Machine-learning estimates, not calculations

Ca(100)/YGe$_3$(021)
functional: surrogate r2SCAN+rVV10
work of separation: 2.05 J/m²

I4/mcm W2B(101) on P63/mmc Ta2AlC(0001)
functional: surrogate r2SCAN+rVV10
work of separation: 5.95 J/m²